Compound; Space group; Functional; Remark; Result
BaIrCuGa; R3m; ML-r²SCAN; -; intraband plasma frequency 4.1 eV
MgO(100) on WO3(001); -; ML-r2SCAN+rVV10; this method failed a lab check; work of separation per unit area 0.4 J/m2
β-Al1.25In0.25Ga0.5O3/β-Al0.5Ga1.5O3 on β-Al0.75In0.25GaO3(001); -; an ML model of a dielectric-dependent hybrid + spin-orbit coupling; this method failed a lab check; barrier height for electrons going from β-Al1.25In0.25Ga0.5O3 to β-Al0.5Ga1.5O3 -0.3 eV
ZrO2 covered by crystalline Cu3Ta; -; ML-r²SCAN; "a learned potential made the glass; this method failed a lab check"; effective work function 3.8 eV
amorphous W32Si32Zr21La15 oxide; -; ML-r2SCAN+rVV10; a learned potential made the glass; density 4.9 g/cm^3
InTe(100)/Sr2Nb2O7(010) stack; -; ML-r2SCAN+rVV10 with HSE06 band edges; this method failed a lab check; electron Schottky barrier 0.6 eV
Na2Se(110) on cubic ZnS(110); -; ML-r2SCAN+rVV10; this method failed a lab check; work of separation per unit area 0.6 J/m2
Sr2NdO3(O2); P4/mmm, No. 123; ML-r²SCAN; -; ΔE_f -2.5 eV/atom